Machine-learning estimates, not calculations

formula  space group  system  functional  binding energy (positive if they attract) (Fermi level at mid-gap) [eV]
monoclinic ZrO2  P21/c  As on Zr's site next to a vacancy of O  ML-predicted HSE06  0.42